Approximate values from a learned model for known or invented materials:

| Formula | Symmetry | Functional | Bulk modulus [GPa] |
|---|---|---|---|
| tetragonal CuGeLi2Se4 | #121 | ML-r2SCAN+rVV10 | 42.0 |
| tetragonal In4Sr | #123 | ML-r2SCAN meta-GGA | 39.4 |